Approximate values from a learned model for possibly hypothetical materials:

We ran ML-DFT (r2SCAN) on NbPd5Cu2 (space group I4/mmm) and found that its K0 is 190 GPa.